compound	symmetry	method	predicted E$_{g}$ [eV]
Np$_{2}$Hf$_{3}$Si$_{3}$P$_{4}$O$_{26}$	I4$_{1}$/amd	ML-DD-r2SCANH with spin-orbit coupling	4.80
Te17Se12	P1	ML-DD-RSH-CAM with spin-orbit coupling	0.94